Values estimated by a neural network for real and hypothetical materials (not first-principles results):

[ML-r2SCAN] ZrNiSi2 (P4/nmm): bulk modulus −V(∂P/∂V) = 150 GPa